Properties predicted by machine learning for real and hypothetical materials (not calculations):

Within ML-r2SCAN meta-GGA, Mg2MnSe4 in #82 is found to have a mean linear thermal expansion at 300 K of 7 ppm/K.

Within ML-r2SCAN meta-GGA, Al3Pt2Ca in #191 is found to have a mean linear thermal expansion at 300 K of 11 ppm/K.

Sr4P2O in #139 was studied in ML-r2SCAN meta-GGA, where its mean linear thermal expansion at 300 K equals 16 ppm/K.

Within ML-r²SCAN, quasi-harmonic to first order, BiPt3 in #59 is found to have a mean linear thermal expansion at 300 K by r2SCAN of 13 10⁻⁶/K.

Within ML-r²SCAN, quasi-harmonic to first order, CoFeO4B in #39 is found to have a mean linear thermal expansion at 300 K by r2SCAN of 7 10⁻⁶/K.

K2Hf2S5 in C2/m was studied in ML-r2SCAN meta-GGA, where its mean linear thermal expansion at 300 K equals 16 ppm/K.

Within ML-r²SCAN, quasi-harmonic to first order, Ta7Zr4N7 in #21 is found to have a mean linear thermal expansion at 300 K by r2SCAN of 5 10⁻⁶/K.

Within ML-r²SCAN, quasi-harmonic to first order, PdZnO2 in #131 is found to have a mean linear thermal expansion at 300 K by r2SCAN of 3 10⁻⁶/K.

Ti4SiSe3 in #194 was studied in ML-r²SCAN, quasi-harmonic to first order, where its mean linear thermal expansion at 300 K by r2SCAN equals 10 10⁻⁶/K.

Ba2Mg2TiPb3O12 in P1 was studied in ML-r2SCAN meta-GGA, where its mean linear thermal expansion at 300 K equals 9 ppm/K.

Within ML-r2SCAN meta-GGA, Re4MoC3 in #187 is found to have a mean linear thermal expansion at 300 K of 4 ppm/K.

Ir4Nb9Ge in #140 was studied in ML-r²SCAN, quasi-harmonic to first order, where its mean linear thermal expansion at 300 K by r2SCAN equals 7 10⁻⁶/K.